## FrZnI3 in Cmc21, no. 36
ML-r2SCAN+rVV10 results
elastic constant (C66): 4.5 GPa